tetragonal Pd4Zn2GaSn in P4/mmm, No. 123 was studied in ML-DFT-r2SCAN, where its elastic modulus c66 equals 11.4 GPa.
hexagonal BaAgSn in P6_3mc, No. 186 was studied in ML-DFT-r2SCAN, where its F_vib including zero-point energy at 100 K equals 4.2 meV/atom.